Estimated by a model fitted to DFT

CrB (010) on top of Ti3AlC (100) was studied in ML-estimated r²SCAN+rVV10, where its interface separation energy equals 6.6 J m⁻².
Ga (001) on top of LaMg3 (100) was studied in ML-estimated r²SCAN+rVV10, where its interface separation energy equals 2.1 J m⁻².
YSi (111) on top of TiSi2 (111) [Fddd] was studied in ML-estimated r²SCAN+rVV10, where its interface separation energy equals 2.2 J m⁻².
Within ML-estimated r²SCAN+rVV10, Nb3B4 (001) on top of Ta3Al2C (100) is found to have an interface separation energy of 5.3 J m⁻².
Within ML-estimated r²SCAN+rVV10, the interface between Na (110) and PdCoO2 (01−12) (remark: this method has passed no lab check, and failed one on pairs that react) is found to have a work of interfacial separation per unit area of 1.4 J m⁻².
NiAl (110) on top of Ti3B4 (001) was studied in ML-estimated r²SCAN+rVV10, where its interface separation energy equals 3.1 J m⁻².
Within ML-estimated r²SCAN+rVV10, RuO2 (101) on top of HgF2 (111) (remark: this method failed a lab check: work of separation) is found to have an interface separation energy of 1.5 J m⁻².
Within ML-estimated r²SCAN+rVV10, Ti3Al (10-10) on top of Ga (100) is found to have an interface separation energy of 3 J m⁻².